Estimates for ideal, clean interfaces

{"formula": "cubic LuPd(110)/aragonite-type NdBO3(101)", "xc": "ML-r2SCAN+rVV10", "remark": "this method failed a lab check: work of separation", "ideal work of separation (W_sep) [J/m^2]": 1.45}
{"formula": "AlB2-type YbSi2(10-11)/L12 VIr3(100)", "xc": "ML-r2SCAN+rVV10", "ideal work of separation (W_sep) [J/m^2]": 4.72}
{"formula": "Fd-3m TiW(110) [bcc (110)] on Im-3m Na(110)", "xc": "ML-r2SCAN+rVV10", "ideal work of separation (W_sep) [J/m^2]": 1.28}
{"formula": "pyrite-type PdAs2(110)/cubic Fe3O4(100)", "xc": "ML-r2SCAN+rVV10", "ideal work of separation (W_sep) [J/m^2]": 1.22}
{"formula": "orthorhombic ScGe(010)/hexagonal YB2(11-20)", "xc": "ML-r2SCAN+rVV10", "ideal work of separation (W_sep) [J/m^2]": 2.3}
{"formula": "Pnma Pt2Ge3(100) on Cmcm BaPdS2(110)", "xc": "ML-r2SCAN+rVV10", "remark": "this method failed a lab check: work of separation", "ideal work of separation (W_sep) [J/m^2]": 1.13}
{"formula": "cubic ZrO2(111)/chalcopyrite ZnSnSb2(101)", "xc": "ML-r2SCAN+rVV10", "ideal work of separation (W_sep) [J/m^2]": 0.5}
{"formula": "Fm-3m SnF3(100) on Pnnm FeAs2(101)", "xc": "ML-r2SCAN+rVV10", "ideal work of separation (W_sep) [J/m^2]": 0.54}
{"formula": "La(001) on TiSi2(111) (C49 type)", "xc": "ML-r2SCAN+rVV10", "remark": "this method has passed no lab check, and failed one on pairs that react", "separation work [J/m^2]": 2.57}
{"formula": "cubic LaRu2(111)/rhombohedral Sr3P2O8(0001)", "xc": "ML-r2SCAN+rVV10", "remark": "this method failed a lab check: work of separation", "ideal work of separation (W_sep) [J/m^2]": 1.32}
{"formula": "orthorhombic SrSn(001)/cubic LaPd3(111)", "xc": "ML-r2SCAN+rVV10", "ideal work of separation (W_sep) [J/m^2]": 1.52}
{"formula": "orthorhombic Pd7Se4(010)/rhombohedral RbSmO2(10-14)", "xc": "ML-r2SCAN+rVV10", "remark": "this method failed a lab check: work of separation", "ideal work of separation (W_sep) [J/m^2]": 1.01}
{"formula": "fcc Au(111)/cubic TiIr3(100)", "xc": "ML-r2SCAN+rVV10", "ideal work of separation (W_sep) [J/m^2]": 4.08}
{"formula": "rock-salt ThSe(100)/orthorhombic NiSi(111)", "xc": "ML-r2SCAN+rVV10", "ideal work of separation (W_sep) [J/m^2]": 2.4}
{"formula": "fcc Ag(110)/orthorhombic Ba3P4(110)", "xc": "ML-r2SCAN+rVV10", "remark": "this method failed a lab check: work of separation", "ideal work of separation (W_sep) [J/m^2]": 1.05}
{"formula": "hexagonal Ti(10-11)/orthorhombic Ca3VN3(001)", "xc": "ML-r2SCAN+rVV10", "remark": "this method failed a lab check: work of separation", "ideal work of separation (W_sep) [J/m^2]": 2.68}